According to ML-r²SCAN, Na₂CoO₃ in Cmc2₁, no. 36 has a shear modulus of 22.5 GPa.
According to ML-r²SCAN+rVV10, Rb4Au6S5 in P-62c has a hole mass of 3.9 m_e.
At the ML-HSE06 level, Tl₂KMoF₆ in Fm-3m, no. 225 shows an estimated band gap of 2.79 eV.
According to ML-PBEsol, Ca₃Cr₂O₈ (calcium chromate(V)) in C2/c, no. 15 has a bulk modulus of 89 GPa.
According to ML-r²SCAN+U, Mn₂TiO₆ in C2/m, no. 12 (remark: without LO-TO splitting) has a top optical phonon of 766 cm-1.
According to ML-r²SCAN, B₀.₅₈Mg₀.₄₂O₀.₇₅₆N₀.₃₅₆ glass (remark: a learned potential made the glass) has a static dielectric constant of 7.25.
At the ML-r²SCAN level, a neutral Y vacancy in YAgIn in P63/mmc (Y-rich) shows a defect formation energy of 2.40 eV.
At the ML-r²SCAN+rVV10 level, amorphous Hf$_{0.78}$Te$_{0.14}$Sr$_{0.08}$O$_{0.82}$N$_{0.73}$ (remark: a learned potential made the glass) shows a density of 8.81 g/cm³.
According to ML-r²SCAN+rVV10 with HSE06 band edges, the Cu_Y defect in BaYCuSe₃ in Cmcm, no. 63 (at the chemical potential limit most favorable to the defect) (remark: further charges may be stable) has a formation energy with Fermi level in mid gap of 0.74 eV.
According to ML-HSE06, the Er_Cd defect in Ag₂CdSiTeSe₃ in Cm, no. 8 (remark: further charges may be stable; 4f levels left out) has a transition level above valence band (+1/0) of 1.18 eV.
According to ML-r²SCAN+rVV10, monolayer WSi2N4 on Pb(110) has a unrelaxed work of separation of 0.29 J/m².
At the ML-r²SCAN with HSE06 band edges level, a Hf₂Au contact to 6H-SiC(000-1) (remark: this method failed a lab check) shows an electron barrier of 0.80 eV.